Estimated by a model fitted to DFT

Compound  Functional  Remark  Work of separation [J/m²]
film of tetragonal LaOCl(001) on cubic CuI(110)  ML-estimated r2SCAN+rVV10  -  0.25
film of cubic ZrRu(110) on TiO2(110) (P42/mnm)  ML-estimated r2SCAN+rVV10  this method failed a lab check: work of separation  2.72
film of tetragonal Y2BiO2(001) on tetragonal TlInSe2(110)  ML-estimated r2SCAN+rVV10  this method failed a lab check: work of separation  1.9
film of tetragonal AuBr(001) on triclinic HfZrO4(101) [baddeleyite (-101)]  ML-estimated r2SCAN+rVV10  -  0.31
Mo-terminated A15-structured Mo3Si(001) covered by Zn(0001)  ML-estimated r2SCAN+rVV10  this method has passed no lab check, and failed one on pairs that react  2.98
pseudobrookite-structured Ta3N5(110) covered by Cu(111)  ML-estimated r2SCAN+rVV10  this method failed its lab check  1.54
film of cubic TmAu(111) on cubic YZn(110)  ML-estimated r2SCAN+rVV10  -  2.23
film of cubic K(111) on tetragonal TaO2(100)  ML-estimated r2SCAN+rVV10  -  0.99
P63/mmc La(0001) on Pm-3n Mo3Ge(100)  ML-estimated r2SCAN+rVV10  -  3.17
Pm-3m PdCu3(111) on I4/mmm Cs2HgO2(001)  ML-estimated r2SCAN+rVV10  this method failed a lab check: work of separation  0.5
film of cubic V3Sn(110) on orthorhombic ZrO2(110)  ML-estimated r2SCAN+rVV10  this method failed a lab check: work of separation  3.15
film of tetragonal Zr5Te4(110) on monoclinic LuNbO4(110)  ML-estimated r2SCAN+rVV10  this method failed a lab check: work of separation  0.84